Neural-network predictions for known or invented materials (not first-principles results):

According to ML-r²SCAN+rVV10, non-crystalline B0.54Lu0.46O1.17N0.22 (remark: a learned potential made the glass) has a volumetric mass density of 6.12 g cm⁻³.

According to ML-r²SCAN, amorphous Co44Ni19Ta27Zr10 (remark: a learned potential made the glass) has a volumetric mass density of 11.56 g cm⁻³.

According to ML-r²SCAN+rVV10, non-crystalline GeO2-HfO2 (molar ratio 67:33) (remark: a learned potential made the glass) has a volumetric mass density of 5.57 g cm⁻³.

At the ML-r²SCAN level, a-Fe51Co33W12B4 (at.%) (remark: a learned potential made the glass) shows a volumetric mass density of 9.87 g cm⁻³.

At the ML-r²SCAN+rVV10 level, non-crystalline Al2O3–BaO (39.9 mol% Al2O3, 60.1 mol% BaO) (remark: a learned potential made the glass) shows a volumetric mass density of 4.26 g cm⁻³.

At the ML-r²SCAN+rVV10 level, non-crystalline Ga22Ge32Te46 (at.%) (remark: a learned potential made the glass) shows a volumetric mass density of 5.38 g cm⁻³.

At the ML-r²SCAN level, amorphous Fe60B21Co19 (remark: a learned potential made the glass) shows a volumetric mass density of 7.56 g cm⁻³.

At the ML-r²SCAN level, amorphous Ni61Ti24Nb8Zr7 (remark: a learned potential made the glass) shows a volumetric mass density of 7.64 g cm⁻³.

According to ML-r²SCAN, non-crystalline Ni46B31P23 (at.%) (remark: a learned potential made the glass) has a volumetric mass density of 5.96 g cm⁻³.

At the ML-r²SCAN+rVV10 level, non-crystalline La0.44Si0.3Al0.26O1.04N0.41 (remark: a learned potential made the glass) shows a volumetric mass density of 4.74 g cm⁻³.

According to ML-r²SCAN+rVV10, non-crystalline Si27Sb26Te47 (at.%) (remark: a learned potential made the glass) has a volumetric mass density of 4.92 g cm⁻³.

According to ML-r²SCAN+rVV10, non-crystalline Sn32Si18Se50 (at.%) (remark: a learned potential made the glass) has a volumetric mass density of 4.57 g cm⁻³.

At the ML-r²SCAN+rVV10 level, non-crystalline ZrO2–Ta2O5–TiO2–SiO2 (43.4 mol% ZrO2, 20.5 mol% Ta2O5, 22.9 mol% TiO2, 13.3 mol% SiO2) (remark: a learned potential made the glass) shows a volumetric mass density of 5.76 g cm⁻³.

At the ML-r²SCAN+rVV10 level, non-crystalline La2O3–P2O5–ZrO2 (32.3 mol% La2O3, 25.2 mol% P2O5, 42.5 mol% ZrO2) (remark: a learned potential made the glass) shows a volumetric mass density of 4.99 g cm⁻³.

According to ML-r²SCAN+rVV10, non-crystalline Y2O3–ZrO2–BaO (60 mol% Y2O3, 28.8 mol% ZrO2, 11.2 mol% BaO) (remark: a learned potential made the glass) has a volumetric mass density of 5.17 g cm⁻³.

At the ML-r²SCAN level, a-Fe74Co19Zr7 (at.%) (remark: a learned potential made the glass) shows a volumetric mass density of 7.78 g cm⁻³.

At the ML-r²SCAN level, a-Co69Al11P20 (at.%) (remark: a learned potential made the glass) shows a volumetric mass density of 7.42 g cm⁻³.

According to ML-r²SCAN+rVV10, non-crystalline SiO2–P2O5–Ta2O5 (60.1 mol% SiO2, 20.3 mol% P2O5, 19.6 mol% Ta2O5) (remark: a learned potential made the glass) has a volumetric mass density of 3.80 g cm⁻³.

According to ML-r²SCAN+rVV10, amorphous La51Hf41Si8 oxynitride with 20% N (remark: a learned potential made the glass) has a volumetric mass density of 7.30 g cm⁻³.

According to ML-r²SCAN+rVV10, non-crystalline Al0.56B0.44O1.27N0.16 (remark: a learned potential made the glass) has a volumetric mass density of 2.66 g cm⁻³.

According to ML-r²SCAN+rVV10, non-crystalline Al0.67B0.33O0.5N0.67 (remark: a learned potential made the glass) has a volumetric mass density of 2.83 g cm⁻³.

According to ML-r²SCAN, a-Ni42Fe36Zr7B15 (at.%) (remark: a learned potential made the glass) has a volumetric mass density of 7.87 g cm⁻³.

At the ML-r²SCAN+rVV10 level, amorphous Te64Zr26W10 oxide (remark: a learned potential made the glass) shows a volumetric mass density of 5.47 g cm⁻³.

According to ML-r²SCAN+rVV10, non-crystalline HfO2–Al2O3–TiO2 (64.9 mol% HfO2, 29.9 mol% Al2O3, 5.2 mol% TiO2) (remark: a learned potential made the glass) has a volumetric mass density of 6.87 g cm⁻³.